Surrogate-model predictions

## I41md TaP(101) on Fm-3m La(100)
ML-estimated r2SCAN+rVV10 results
work of separation: 3.4 J/m²

## Co2MnGe (100)/ZnIn2Se4 (001)
ML-estimated r2SCAN+rVV10 results
remark: this method failed a lab check: work of separation
work of separation: 2.1 J/m²

## MgB2 (10-10)/Ca2Ge (100)
ML-estimated r2SCAN+rVV10 results
remark: this method failed a lab check: work of separation
work of separation: 1.8 J/m²

## Cu (100)/MnF2 (100)
ML-estimated r2SCAN+rVV10 results
remark: this method failed a lab check: work of separation
work of separation: 0.6 J/m²

## MgH2 (110)/CdZnTe2 (100) [zincblende (110)]
ML-estimated r2SCAN+rVV10 results
work of separation: 0.7 J/m²

## Y (0001)–MgB2 (10−11) (aluminium diboride type) interface
ML-estimated r2SCAN+rVV10 results
remark: this method has passed no lab check, and failed one on pairs that react
work of separation: 2.8 J/m²

## Pm-3m HfIr3(100) on Pm-3m SrTiO3(100)
ML-estimated r2SCAN+rVV10 results
remark: this method failed a lab check: work of separation
work of separation: 3.2 J/m²

## Nb2AlC (0001)/NbIr (100)
ML-estimated r2SCAN+rVV10 results
work of separation: 5.6 J/m²

## Pa (110)/GaP (110)
ML-estimated r2SCAN+rVV10 results
remark: this method failed a lab check: work of separation
work of separation: 2.4 J/m²

## CuInSe2 (110)/Rb2O (111)
ML-estimated r2SCAN+rVV10 results
work of separation: 0.4 J/m²

## P-6m2 MoP(10-10) on R-3m BaSiF6(11-20)
ML-estimated r2SCAN+rVV10 results
remark: this method failed a lab check: work of separation
work of separation: 0.3 J/m²

## P6/mmm VB2(10-11) on P4/nmm BiOBr(001)
ML-estimated r2SCAN+rVV10 results
remark: this method failed a lab check: work of separation
work of separation: 0.4 J/m²

## Ta(110) on TiB(210) (FeB structure)
ML-estimated r2SCAN+rVV10 results
remark: this method has passed no lab check, and failed one on pairs that react
work of separation: 4.7 J/m²

## Y (0001)–KTaO3 (110) (cubic perovskite type) interface
ML-estimated r2SCAN+rVV10 results
remark: this method failed a lab check: a work of adhesion's change between two substrates
work of separation: 2.4 J/m²

## P-62m Pt2Ge(10-11) on I4/m Nb4N5(001)
ML-estimated r2SCAN+rVV10 results
work of separation: 2 J/m²

## LaRu2 (110)/Ti2C (110)
ML-estimated r2SCAN+rVV10 results
work of separation: 4.3 J/m²

## Pt (111)/Ga3PO7 (11-20)
ML-estimated r2SCAN+rVV10 results
remark: this method failed a lab check: work of separation
work of separation: 1.9 J/m²

## FeNi3 (110)/Zn (10-10)
ML-estimated r2SCAN+rVV10 results
work of separation: 3.5 J/m²

## TiRu (111)/TaB2 (10-11)
ML-estimated r2SCAN+rVV10 results
work of separation: 3.8 J/m²

## CoAl (110)–CaCO3 (10−14) (calcite type) interface
ML-estimated r2SCAN+rVV10 results
remark: this method failed a lab check: a work of adhesion's change between two substrates
work of separation: 0.6 J/m²

## LuMg (110)/YSe (100)
ML-estimated r2SCAN+rVV10 results
work of separation: 1.2 J/m²

## PrCd (100)/Ni3C (11-23)
ML-estimated r2SCAN+rVV10 results
work of separation: 3.6 J/m²

## Pm-3m ThRh3(100) on Fdd2 Sr3As4(110)
ML-estimated r2SCAN+rVV10 results
remark: this method failed a lab check: work of separation
work of separation: 3.5 J/m²

## hexagonal Co (10-11)/Cu2ZnSiS4 (010)
ML-estimated r2SCAN+rVV10 results
remark: this method failed a lab check: work of separation
work of separation: 1.5 J/m²

## BaNb4O6 (100)/MgAu (100)
ML-estimated r2SCAN+rVV10 results
work of separation: 2 J/m²

## Os (0001)/TbHg (111)
ML-estimated r2SCAN+rVV10 results
work of separation: 3.4 J/m²

## Yb (100)/Zr3O (10-11)
ML-estimated r2SCAN+rVV10 results
work of separation: 1.8 J/m²

## Al5C3N (0001)/Ge (111)
ML-estimated r2SCAN+rVV10 results
work of separation: 0.9 J/m²

## ScAl3 (111)/Ba3MgNb2O9 (0001)
ML-estimated r2SCAN+rVV10 results
remark: this method failed a lab check: work of separation
work of separation: 1.7 J/m²

## LaCd (100)/SnF4 (001)
ML-estimated r2SCAN+rVV10 results
remark: this method failed a lab check: work of separation
work of separation: 4.8 J/m²

## Nb3Te (111)/TiRu (111)
ML-estimated r2SCAN+rVV10 results
work of separation: 5.4 J/m²

## P63/mmc Ta4AlC3(0001) on Pm-3m Cu3Au(100)
ML-estimated r2SCAN+rVV10 results
work of separation: 4.5 J/m²